Machine-learning estimates, not calculations

Formula, Symmetry, Case, Theory, Binding energy of the complex formed via S_C(+2) + O_i(0) + 2 e⁻ → S_C–O_i(0) [eV]
3C-SiC, F-43m, S_C-O_i pair, ML-HSE06, 0.07